crystal  symmetry  case  theory  remark  result
Zn21Mg7Ca3RaO32(10-2)  P1  -  ML-r2SCAN  -  ionization energy 5.13 eV
WZnN2  P6_3/mmc  Hf dopant on a N site (Hf_N)  ML-HSE06  further charges may be stable  transition level above valence band (0/-1) 0.63 eV
Cr2YCaGe6  I-4m2  -  ML-r2SCAN  -  predicted band gap 0.00 eV
OsFeTe4  P2/m  native Fe interstitial (Fe_i), optimal growth conditions for forming the defect  ML-r2SCAN+rVV10 with HSE06 band edges  further charges may be stable  formation energy with Fermi level in mid gap 2.42 eV
lanthanum in contact with α-Ga2O3(0001)  -  -  ML-r2SCAN with HSE06 band edges  this method failed a lab check  electron barrier -0.06 eV
Co2Nb(10-10)  P6_3/mmc  -  ML-r2SCAN  -  surface energy 2.67 J/m2
RuRhBiO6  P-31m  -  ML-r2SCAN+rVV10  -  predicted band gap 0.00 eV
Sc2OSe2(310)  I4cm  from the bulk band edges  ML-HSE06  -  ionization energy 5.68 eV
Si3Ni14Pt7  Pmm2  -  ML-r2SCAN  -  plasma frequency 3.43 eV
a-Sb17Zr19Se64  -  -  ML-r2SCAN with HSE06's shift  a learned potential made the glass; this method failed a lab check  predicted Tauc gap 1.56 eV
S in Ta at 600 K  -  -  ML-r2SCAN  -  free energy of segregation to grain boundaries -2.33 eV
Tl6SI4  P4/mnc  (111) surface, from the bulk band edges  ML-HSE06  -  ionization energy 5.16 eV
Cu3SbSe3  Pnma  O on Sb's site  ML-HSE06  further charges may be stable  transition level above valence band (0/-1) 0.22 eV
ZrY3Sb5  P6_3/mcm  -  ML-r2SCAN  -  energy of formation -1.05 eV/atom
zirconium(10-10) (P6_3/mmc) on indium fluoride (0001) (R-3c)  -  -  ML-r2SCAN+rVV10 with HSE06 band edges  this method failed a lab check  electron barrier 0.10 eV
Tl3PO4  P6_3  -  ML-r2SCAN  -  predicted band gap 3.03 eV